Approximate values from a learned model (not simulated directly):

ML-r²SCAN+D3 run on amorphous Ge45Sb13Se29Te13 (remark: a learned potential made the glass) finished: energy of formation = -0.03 eV/atom
ML-r2SCAN meta-GGA run on non-crystalline SiO2–La2O3–TiO2–Ta2O5 (48.7 mol% SiO2, 23.7 mol% La2O3, 19.7 mol% TiO2, 7.9 mol% Ta2O5) (remark: a learned potential made the glass) finished: energy of formation = -3.27 eV/atom
ML-r2SCAN meta-GGA run on non-crystalline SiO2–SrO–Al2O3–TiO2 (52.5 mol% SiO2, 30.2 mol% SrO, 11.7 mol% Al2O3, 5.6 mol% TiO2) (remark: a learned potential made the glass) finished: energy of formation = -3.12 eV/atom
ML-r2SCAN meta-GGA run on amorphous Sr52As35La13 oxide (remark: a learned potential made the glass) finished: energy of formation = -2.84 eV/atom
ML-r2SCAN meta-GGA run on non-crystalline Si0.6La0.4O1.16N0.43 (remark: a learned potential made the glass) finished: energy of formation = -2.73 eV/atom
ML-r²SCAN+D3 run on non-crystalline Te48As36Ge11S5 (remark: a learned potential made the glass) finished: energy of formation = 0.09 eV/atom
ML-r2SCAN meta-GGA run on non-crystalline Y2O3–TeO2–SrO (33.3 mol% Y2O3, 40 mol% TeO2, 26.7 mol% SrO) (remark: a learned potential made the glass) finished: energy of formation = -2.80 eV/atom
ML-r²SCAN+D3 run on amorphous Ge13Si7Te80 (remark: a learned potential made the glass) finished: energy of formation = 0.08 eV/atom
ML-r2SCAN meta-GGA run on amorphous As59Ta25Ti16 oxide (remark: a learned potential made the glass) finished: energy of formation = -2.31 eV/atom
ML-r²SCAN+D3 run on non-crystalline Te56Ge44 (remark: a learned potential made the glass) finished: energy of formation = 0.04 eV/atom
ML-r²SCAN+D3 run on amorphous As12S81Se7 (remark: a learned potential made the glass) finished: energy of formation = 0.03 eV/atom
ML-r²SCAN+D3 run on non-crystalline S56Si16Ga14Se14 (remark: a learned potential made the glass) finished: energy of formation = -0.48 eV/atom